# Machine-learning estimates for known or invented materials (not simulated directly)

1. SrCuTe2Se4 [I-42m]: ML-r2SCAN+rVV10 enthalpy of formation -0.57 eV atom⁻¹
2. Y3Au2In9 [Immm]: ML-r²SCAN enthalpy of formation -0.45 eV atom⁻¹